Estimates for ideal, clean interfaces

Q: What does ML-r2SCAN+rVV10 give for a cubic NdB6(111)/palmierite-type Ba3V2O8(0001) stack (remark: this method failed a lab check: work of separation)?
A: The ideal work of separation is 0.73 J/m^2.